Provenance: each value below was estimated by a machine-learned model emulating the named method, and none was calculated or measured. Some random noise has been added.

For a single O atom replacing Sb in the first coordination shell of a single Pt atom replacing Ga in zinc-blende GaSb, the binding energy (drop in energy from two distant neutral defects to one neutral pair) at the ML-predicted HSE06 level of theory is about 0.4 eV.
Turning to zircon, ZrSiO4 with P occupying one O site sitting right next to the Pt_Si substitutional defect, the ML-predicted HSE06 binding energy (drop in energy from two distant neutral defects to one neutral pair) amounts to 3.3 eV.
For Ni at an interstitial site and interstitial F in adjacent positions in the zinc-blende GaSb lattice, the ML-predicted HSE06 complex binding energy (sum of the two neutral formation energies minus that of the neutral pair) is 0.82 eV.
The ML-predicted HSE06 number for the pair binding energy (energy of the isolated neutral defects minus that of the neutral pair) of Si substituting for O and a single vanadium interstitial side by side in α-Al2O3 is 5.2 eV.
We report the ML-predicted HSE06 pair dissociation energy (energy needed to split the neutral pair into isolated neutral defects) for a single In vacancy and a single As atom replacing O in adjacent positions in the In2O3 lattice as 6.2 eV.
